Estimates, from a fitted model

For each compound: ML-estimated highest Γ-point phonon frequency [cm⁻¹]; ML-estimated formation energy [eV/atom]
Lu2Mn5InSi5 is 420 -0.47
LaAlPb is 290 -0.57
Nb4SbS8 is 440 -1.08
F8K2Mg3 is 540 -3.65
KDyPdO3 is 610 -2.28
La2ZnSnO6 is 660 -2.91
RbSnPO5 is 1100 -2.39
RbTa(GeSe3)3 is 330 -0.60
Ti4GaN3 (P63/mmc) is 590 -1.56
Sr2CuWS6 is 460 -1.29
Ca3.39Nd0.61Bi3 is 200 -1.01
Rb2Ca(H2P2O7)2·2H2O is 2400 -2.08
TiWO4 (Pnna) is 780 -2.63
Nb8P11 is 440 -0.91
K3I9Sb2 is 170 -0.88
Mn0.7Fe0.3CO3 (R-3c) is 1500 -1.73
Ta3Br8 is 280 -1.03
Cs2RuBr6 is 240 -1.23
BClO (R-3) is 1600 -1.89
CsAgO2 is 650 -0.81
Li2Mn3Ga0.9Al0.1O8 is 670 -2.14
FeNi2H6 is 1500 0.02
ScSi6As9 is 470 -0.26
K3FeO8 is 910 -1.11
NdZrO3 (Pnma) is 630 -3.67
Pr4N2Te2O is 550 -2.12
SrHgSi4O10 is 1100 -2.85
K3TbSc2Ge2O10 is 830 -2.88
Tl3NbSe4 (I-43m) is 290 -0.58
Li3TaO8 is 880 -1.73
Mn3H24C6Se4N6 is 2900 -0.27
Ge0.05Si0.95O2 is 1200 -3.08